Estimated by a model fitted to DFT

the TaGe2(10-10)/YH2(111) interface was studied in ML-estimated r2SCAN+rVV10, where its separation work equals 2 J m-2.
Within ML-estimated r2SCAN+rVV10, the NbRuSb(110)/InAs(110) interface is found to have a separation work of 2.1 J m-2.
the LaZn(100)/SrSn(001) interface was studied in ML-estimated r2SCAN+rVV10, where its separation work equals 1.4 J m-2.
Within ML-estimated r2SCAN+rVV10, the VIr3(100)/Cd(0001) interface is found to have a separation work of 3.2 J m-2.
Within ML-estimated r2SCAN+rVV10, the ScAl3(100)/BaTe(100) interface (remark: this method failed a lab check: work of separation) is found to have a separation work of 0.5 J m-2.
the YB6(110)/LiAlSi(100) interface was studied in ML-estimated r2SCAN+rVV10 (remark: this method failed a lab check: work of separation), where its separation work equals 2.3 J m-2.
the WSi2(001)/Sc5Ge3(10-10) interface was studied in ML-estimated r2SCAN+rVV10, where its separation work equals 3.5 J m-2.
the LaZn5(10-10)/MgB2(0001) interface was studied in ML-estimated r2SCAN+rVV10, where its separation work equals 4 J m-2.
Within ML-estimated r2SCAN+rVV10, the Ga(001)/CsH(100) interface (remark: this method failed a lab check: work of separation) is found to have a separation work of 0.7 J m-2.
the DyH2(111)/Zr2Ni(110) interface was studied in ML-estimated r2SCAN+rVV10, where its separation work equals 2.2 J m-2.
Within ML-estimated r2SCAN+rVV10, the CaCO3(0001)/Na3As(0001) interface is found to have a separation work of 0.8 J m-2.
Within ML-estimated r2SCAN+rVV10, the CoAl(100)/TaMoN(001) interface is found to have a separation work of 3.7 J m-2.
the Nb2C(100)/BaHCl(001) interface was studied in ML-estimated r2SCAN+rVV10 (remark: this method failed a lab check: work of separation), where its separation work equals 0.7 J m-2.
Within ML-estimated r2SCAN+rVV10, CuPd(110) on top of MgSiN2(100) (remark: this method failed its lab check) is found to have an ideal work of separation (W_sep) of 2.1 J m-2.
Within ML-estimated r2SCAN+rVV10, the NbRu(111)/Mo2N(100) interface is found to have a separation work of 4.2 J m-2.
the In(101)/Bi(01-12) interface was studied in ML-estimated r2SCAN+rVV10, where its separation work equals 0.7 J m-2.